# ML estimates (not first-principles results)

arsenic-selenium-sulfur glass (54 at.% As, 19 at.% Se and 27 at.% S) / ML-r2SCAN+D3 (remark: a learned potential made the glass) / predicted gap without tail states: 1.7 eV
Sr3BaN2H2 (001) (#120) / ML-DFT (r2SCAN) / ionization potential: 2.7 eV
ZnAlGaO4 (P3m1) / ML-DFT (r2SCAN) / mean linear thermal expansion at 300 K: 5 ppm/K
Ba7Mn14Au11O8 (P63/mmc) / ML-DFT (r2SCAN) / predicted band gap: 0.0 eV